Approximate values from a learned model for possibly hypothetical materials (not first-principles results)

Calculations on γ-Bi$_2$MoO$_6$(110)/tetragonal AlInAs$_2$(100) [zincblende (110)] with ML-r2SCAN+rVV10 with HSE06 band edges yield a valence band offset E$_v$(film) − E$_v$(substrate) of -2.66 eV. Calculations on P-3m1 HfSe2(0001) on P213 FeSi(100), fit 3 with ML-r2SCAN+rVV10 with HSE06 band edges yield a valence band offset E$_v$(film) − E$_v$(substrate) of 0.00 eV. With ML-r2SCAN+rVV10 with HSE06 band edges, we obtain for rhombohedral MoS$_2$(0001)/rhombohedral SnSb$_2$Te$_4$(0001) a valence band offset E$_v$(film) − E$_v$(substrate) of -0.86 eV. With ML-r2SCAN+rVV10 with HSE06 band edges, we obtain for cubic KZnF$_3$(100)/rhombohedral Bi$_2$Te$_2$Se(0001) a valence band offset E$_v$(film) − E$_v$(substrate) of -2.38 eV. With ML-r2SCAN+rVV10 with HSE06 band edges, we obtain for cubic CaO(100)/spinel ZnCr$_2$O$_4$(100) a valence band offset E$_v$(film) − E$_v$(substrate) of 0.45 eV. Calculations on cubic NbRuSb(110)/hexagonal WSe$_2$(0001) with ML-r2SCAN+rVV10 with HSE06 band edges yield a valence band offset E$_v$(film) − E$_v$(substrate) of 0.54 eV. With ML-r2SCAN+rVV10 with HSE06 band edges, we obtain for tetragonal CuAlS$_2$(101)/cubic ZnSe(110) a valence band offset E$_v$(film) − E$_v$(substrate) of 0.15 eV. Calculations on cubic SrO(100)/cubic CoCr$_2$O$_4$(110) with ML-r2SCAN+rVV10 with HSE06 band edges yield a valence band offset E$_v$(film) − E$_v$(substrate) of -0.28 eV. With ML-r2SCAN+rVV10 with HSE06 band edges, we obtain for Fd-3m Si(111) on F-43m GaAs(111)A, fit 2 a valence band offset E$_v$(film) − E$_v$(substrate) of 0.01 eV. Calculations on Fm-3m Mg2Ge(111) on P42/mnm GeO2(100) with ML-r2SCAN+rVV10 with HSE06 band edges yield a valence band offset E$_v$(film) − E$_v$(substrate) of 3.92 eV. Calculations on orthorhombic CaTiO$_3$(100)/zinc-blende AlSb(110) with ML-r2SCAN+rVV10 with HSE06 band edges yield a valence band offset E$_v$(film) − E$_v$(substrate) of -3.53 eV. Calculations on trigonal Sm$_2$O$_2$Se(01$\bar{1}$1)/cubic BaO(100) with ML-r2SCAN+rVV10 with HSE06 band edges (remark: 4f levels left out) yield a valence band offset E$_v$(film) − E$_v$(substrate) of 0.98 eV. With ML-r2SCAN+rVV10 with HSE06 band edges, we obtain for trigonal TiS$_2$(0001)/hexagonal Si$_3$N$_4$(0001) a valence band offset E$_v$(film) − E$_v$(substrate) of 0.54 eV. Calculations on cubic BaS(100)/TiO$_2$(112) (I4$_1$/amd) with ML-r2SCAN+rVV10 with HSE06 band edges yield a valence band offset E$_v$(film) − E$_v$(substrate) of 2.69 eV. With ML-r2SCAN+rVV10 with HSE06 band edges, we obtain for TiO$_2$(101) (I4$_1$/amd)/tetragonal Ga$_2$AsP(100) [zincblende (110)] a valence band offset E$_v$(film) − E$_v$(substrate) of -3.13 eV. With ML-r2SCAN+rVV10 with HSE06 band edges, we obtain for Ia-3 Mg3P2(110) on P21/m ZrS3(001) a valence band offset E$_v$(film) − E$_v$(substrate) of 0.92 eV. With ML-r2SCAN+rVV10 with HSE06 band edges, we obtain for hexagonal ZnO(11$\bar{2}$0)/orthorhombic BaTiO$_3$(010) a valence band offset E$_v$(film) − E$_v$(substrate) of 0.41 eV. Calculations on γ-Sr$_2$GeSe$_4$(100)/orthorhombic WO$_3$(100) with ML-r2SCAN+rVV10 with HSE06 band edges yield a valence band offset E$_v$(film) − E$_v$(substrate) of 2.53 eV. Calculations on tetragonal Bi$_2$OS$_2$(001)/tetragonal BaO$_2$(001) with ML-r2SCAN+rVV10 with HSE06 band edges yield a valence band offset E$_v$(film) − E$_v$(substrate) of 0.49 eV. Calculations on rhombohedral InF$_3$(01$\bar{1}$2)/orthorhombic PdF$_4$(100) with ML-r2SCAN+rVV10 with HSE06 band edges yield a valence band offset E$_v$(film) − E$_v$(substrate) of -1.19 eV. With ML-r2SCAN+rVV10 with HSE06 band edges, we obtain for hexagonal CdS(11$\bar{2}$0)/monoclinic BiVO$_4$(010) a valence band offset E$_v$(film) − E$_v$(substrate) of 0.99 eV. Calculations on tetragonal MgF$_2$(100)/SiO$_2$(101) (P4$_1$2$_1$2), lattice match 2 with ML-r2SCAN+rVV10 with HSE06 band edges yield a valence band offset E$_v$(film) − E$_v$(substrate) of -1.85 eV. With ML-r2SCAN+rVV10 with HSE06 band edges, we obtain for cubic Na$_2$S(111)/rhombohedral CaPtF$_6$(01$\bar{1}$2) a valence band offset E$_v$(film) − E$_v$(substrate) of 2.95 eV. Calculations on R-3m RbNdSe2(10-14) on R-3m RbLaSe2(0001) with ML-r2SCAN+rVV10 with HSE06 band edges (remark: 4f levels left out) yield a valence band offset E$_v$(film) − E$_v$(substrate) of -1.40 eV. With ML-r2SCAN+rVV10 with HSE06 band edges, we obtain for TiO$_2$(112) (I4$_1$/amd)/cubic InP(111)B a valence band offset E$_v$(film) − E$_v$(substrate) of -2.90 eV. Calculations on cubic InAs(110)/cubic Cu$_3$TaS$_4$(100) with ML-r2SCAN+rVV10 with HSE06 band edges yield a valence band offset E$_v$(film) − E$_v$(substrate) of 0.78 eV. Calculations on P42/mnm ZnF2(100) on Fm-3m Li2O(111) with ML-r2SCAN+rVV10 with HSE06 band edges yield a valence band offset E$_v$(film) − E$_v$(substrate) of -4.14 eV. With ML-r2SCAN+rVV10 with HSE06 band edges, we obtain for orthorhombic PbCl$_2$(100)/rock-salt MgO(100) a valence band offset E$_v$(film) − E$_v$(substrate) of -1.83 eV. With ML-r2SCAN+rVV10 with HSE06 band edges, we obtain for orthorhombic GeS(001)/cubic ZnS(110) a valence band offset E$_v$(film) − E$_v$(substrate) of 1.12 eV. With ML-r2SCAN+rVV10 with HSE06 band edges, we obtain for P-3m1 Ge2Sb2Te5(0001) on R-3m LaCuO2(01-12) a valence band offset E$_v$(film) − E$_v$(substrate) of 1.02 eV. Calculations on Fd-3m C(110) on Pm-3m BaSnO3(110) with ML-r2SCAN+rVV10 with HSE06 band edges yield a valence band offset E$_v$(film) − E$_v$(substrate) of 1.51 eV. With ML-r2SCAN+rVV10 with HSE06 band edges, we obtain for monoclinic ZnWO$_4$(010)/trigonal SnSe$_2$(0001) a valence band offset E$_v$(film) − E$_v$(substrate) of -1.40 eV.